These calculated values have been blurred a little, so none is exact.

Applied to silicon replacing zirconium neighboring titanium replacing zirconium in monoclinic ZrO₂ (P2₁/c), approximate HSE gives the binding energy (positive if they attract) (between neutral defects) as 0.88 eV.
Using approximate HSE, we find that the binding energy (positive if they attract) (between neutral defects) for arsenic replacing silicon neighboring boron replacing silicon in zincblende Si₀.₅Ge₀.₅ (modeled as an ordered alloy) (remark: As_Si–B_Si(0) can rearrange into a lower defect; B_Si(-1) can rearrange into a lower defect) is about 1.26 eV.
In the approximate HSE description of sulfur replacing oxygen neighboring a silicon vacancy defect in α-quartz SiO₂ (P3₂21), the binding energy (positive if they attract) (between neutral defects) is 6.9 eV.
Approximate HSE predicts the binding energy (positive if they attract) (between neutral defects) for antisite arsenic on the gallium sublattice neighboring silicon replacing gallium in GaAs to be about -0.05 eV.
Checked the approximate HSE binding energy (positive if they attract) (between neutral defects) for Ti on Al's site next to Zn on Al's site in wurtzite AlN (P63mc) and got 3.00 eV.
Approximate HSE predicts the binding energy (positive if they attract) (between neutral defects) for beryllium replacing gallium neighboring phosphorus replacing nitrogen in GaN (remark: Be_Ga–P_N can rearrange into a lower defect) to be about 0.7 eV.
We consider aluminum replacing hafnium neighboring scandium replacing hafnium in ordered Hf₀.₅Zr₀.₅O₂ (Pc, modeled as an ordered alloy) (remark: the host may rearrange around Al_Hf–Sc_Hf(0)), for which the approximate HSE binding energy (positive if they attract) (between neutral defects) is about 0.9 eV.
Result for silver replacing zinc neighboring fluorine replacing oxygen in ZnO, approximate HSE level, binding energy (positive if they attract) (between neutral defects): about 2.35 eV.
In the approximate HSE description of boron replacing gallium neighboring copper replacing gallium in GaAs, the binding energy (positive if they attract) (between neutral defects) is about -0.07 eV.
Q: What is the approximate HSE binding energy (positive if they attract) (between neutral defects) for oxygen replacing sulfur neighboring oxygen replacing sulfur in 2H-WS₂ (P6₃/mmc)? A: about 0.6 eV.
Going by approximate HSE, the binding energy (positive if they attract) (between neutral defects) for magnesium replacing silicon neighboring oxygen replacing carbon in 4H-SiC (P6₃mc) should be 6.40 eV.
The approximate HSE result for the binding energy (positive if they attract) (between neutral defects) of S on N's site next to Zn on Al's site in wurtzite AlN (P63mc) is 5.4 eV.
Q: What is the approximate HSE binding energy (positive if they attract) (between neutral defects) for germanium replacing gallium neighboring manganese replacing gallium in GaN? A: 1.66 eV.
The approximate HSE number for the binding energy (positive if they attract) (between neutral defects) of a substitutional indium impurity neighboring interstitial cobalt in Si is 1.91 eV.
Question: For nitrogen replacing oxygen neighboring nitrogen replacing oxygen in ZrSiO₄ (I4₁/amd), what is the binding energy (positive if they attract) (between neutral defects) in approximate HSE? Answer: about 1.76 eV.
